# Approximate values from a learned model for known or invented materials

ML-r2SCAN with hybrid band edges gives a film of amorphous Y0.9Ti0.1O1.55 on 4H-SiC (remark: a learned potential made the glass; this method failed a lab check) a conduction-band edge of Y0.9Ti0.1O1.55 above that of 4H-SiC of 0.03 eV.
ML-r2SCAN with hybrid band edges predicts that a film of amorphous Ti0.6Ga0.4O1.8 on 4H-SiC (remark: a learned potential made the glass; this method failed a lab check) has a conduction-band edge of Ti0.6Ga0.4O1.8 above that of 4H-SiC of -0.07 eV.